Estimated by a model fitted to DFT

compound  space group  case  functional  result
β-Ga2O3  -  Mn_Ga-Ga_i pair  surrogate HSE06  binding energy, neutral complex from neutral partners 2.5 eV
bulk 2H-MoS2  -  Al on Mo's site next to Al on Mo's site  surrogate HSE06  energy gain upon Al_Mo(-2) + Al_Mo(-1) → Al_Mo–Al_Mo(-3) -0.35 eV
rutile SnO2  -  complex of Mg substituting for Sn and the Mg_Sn substitutional defect at nearest-neighbour separation  surrogate HSE06  binding energy, neutral complex from neutral partners 1.73 eV
HfO2  Pca21  complex of Ca occupying one Hf site and the Al_Hf substitutional defect at nearest-neighbour separation  ML-estimated HSE06  binding energy when E_F lies at the conduction band's bottom -0.06 eV
silicon  -  nearest-neighbor pair of a K_i interstitial and a K atom at an interstitial site  ML-predicted HSE06  binding energy evaluated at mid-gap -0.25 eV
zinc-blende ZnSe  -  1NN complex of a vacancy left by a missing Zn atom with In on the Zn sublattice  surrogate HSE06  binding energy (positive if they attract) (In_Zn(+1) + v_Zn(-2) → In_Zn–v_Zn(-1)) 0.85 eV
α-Al2O3  -  extra, interstitial C atom next to a K atom at an interstitial site  estimated HSE06  pair binding energy (C_i(+4) + K_i(+1) → C_i–K_i(+5)) -1.16 eV
bulk hexagonal BN  -  carbon in place of one nitrogen atom next to zinc on the boron site  ML-predicted HSE06  complex binding energy with E_F at mid-gap -0.24 eV
alpha-quartz SiO2  -  substitutional S on the O sublattice paired with interstitial F  surrogate HSE06  binding energy of the complex formed via S_O(+2) + F_i(+1) → S_O–F_i(+3) 2.83 eV
β-Si3N4  -  Br_N-Zr_Si complex  surrogate HSE06  binding energy (positive if they attract) (Br_N(0) + Zr_Si(-1) → Br_N–Zr_Si(-1)) 1.04 eV
wurtzite AlN  P63mc  C_N-Mo_Al complex  ML-HSE06  binding energy for E_F pinned at mid-gap 1.46 eV
2H-WSe2  P63/mmc  Zr on W's site next to a vacancy of Se  ML-predicted HSE06  binding energy (Fermi level at mid-gap) 0.33 eV
rock-salt MgO  -  As in place of one O atom paired with Be on the Mg site  ML-estimated HSE06  binding energy (positive if they attract) (As_O(+4) + Be_Mg(+1) → As_O–Be_Mg(+5)) 2.75 eV
zinc-blende GaAs  F-43m  Hf substituting for Ga paired with Te substituting for As at nearest-neighbour distance  ML-predicted HSE06  complex binding energy for total charge +2 -0.36 eV
InGaZnO4  P2/m  single Ge atom replacing In with the Cd_Zn substitutional defect as its nearest neighbour, an ordered alloy  ML-estimated HSE06  binding energy (positive if they attract) (Fermi level at the valence band's top) -0.12 eV
zinc-blende InP  -  nearest-neighbor pair of a Cl_i interstitial and B replacing an In atom  ML-predicted HSE06  E_B (neutral) 0.55 eV
4H-SiC  P63mc  S in place of one C atom next to an extra, interstitial Li atom  ML-estimated HSE06  binding energy (Fermi level at mid-gap) -0.82 eV
tetragonal SrTiO3  -  1NN complex of Hf on the Sr sublattice with one B atom in place of a host Sr atom  ML-estimated HSE06  complex binding energy for total charge +3 0.26 eV
quartz-type GeO2  -  Mg on Ge's site next to interstitial N  estimated HSE06  binding energy (positive if they attract) (Mg_Ge(0) + N_i(+2) → Mg_Ge–N_i(+2)) 2.23 eV
HfZrO4  Pc  nearest-neighbour configuration of C at a site normally held by Zr and the Ta-on-Hf substitution, an ordered alloy  estimated HSE06  binding energy of the pair in charge state +1 0.59 eV
bixbyite Y2O3  -  first-neighbour pair formed by the N_i defect and a single Sn atom replacing Y  ML-estimated HSE06  binding energy of the +1 complex 0.58 eV
monoclinic ZrO2  -  Cu on Zr's site next to O on Zr's site  estimated HSE06  binding energy of the complex formed via Cu_Zr(-3) + O_Zr(-4) → Cu_Zr–O_Zr(-7) -1.04 eV
cubic Sc2O3  -  Be_Sc-Ga_Sc pair  estimated HSE06  energy lowering upon pairing, Be_Sc(0) + Ga_Sc(0) → Be_Sc–Ga_Sc(0) 0.3 eV
hexagonal La2O3  -  Cl at a site normally held by O and P on the La sublattice on neighbouring sites  ML-HSE06  fixed-charge binding energy for Cl_O(+3) + P_La(+2) → Cl_O–P_La(+5) 0.4 eV